Estimates for ideal, clean interfaces

Crystal, Functional, Remark, Result
hexagonal MoN(11-20) covered by tetragonal InBi(102), ML-r2SCAN+rVV10, -, work of separation (WoS) 1.67 J/m2
Fm-3m LuS(100) on P63/mmc PdTe(0001), ML-r2SCAN+rVV10, -, work of separation (WoS) 2.12 J/m2
I4/mmm Ba3In2O6(001) on P-6m2 InSe(0001), ML-r2SCAN+rVV10, -, work of separation (WoS) 0.3 J/m2
cubic BaZrO3(100) covered by hexagonal GaS(0001), ML-r2SCAN+rVV10, -, work of separation (WoS) 0.44 J/m2
P4/nmm HfSiS(001) on Cmc21 Bi2GeO5(100), ML-r2SCAN+rVV10, this method failed a lab check: work of separation, work of separation (WoS) 0.74 J/m2
orthorhombic YGe3(010) covered by hexagonal LaGa2(10-11), ML-r2SCAN+rVV10, -, work of separation (WoS) 2 J/m2
rock salt-structured TaN(110)–TiAl(101) interface, ML-r2SCAN+rVV10, "this method has passed no lab check, and failed one on pairs that react", interfacial cleavage energy 3.81 J/m2
hexagonal AlB2(10-11) covered by TaN(10-11) (P-6m2), ML-r2SCAN+rVV10, -, work of separation (WoS) 3.43 J/m2
cubic CsF(100) covered by rhombohedral RbPrSe2(10-11), ML-r2SCAN+rVV10, -, work of separation (WoS) 0.23 J/m2
cubic AgBr(100) covered by tetragonal AgGaS2(101), ML-r2SCAN+rVV10, -, work of separation (WoS) 0.59 J/m2
hexagonal Os(0001) covered by cubic ZrMo2(111), ML-r2SCAN+rVV10, -, work of separation (WoS) 6.23 J/m2
tetragonal MnPt(001) covered by hexagonal Ti2InN(0001), ML-r2SCAN+rVV10, -, work of separation (WoS) 4.29 J/m2